Estimated by a model fitted to DFT

* Pm-3m LuPd(110) on Pbca HfO2(010): ML-r2SCAN+rVV10 (remark: this method failed a lab check: work of separation) work of separation (WoS) 1.95 J/m2
* tetragonal TiSb2(101) on a tetragonal Ta3B2(110) substrate: ML-r2SCAN+rVV10 work of separation (WoS) 3.52 J/m2